amorphous B10C16N21H53 (at.%, mass density 2.329 g cm⁻³)
functional: ML-r²SCAN
remark: a learned potential made the glass
static dielectric constant: 5.71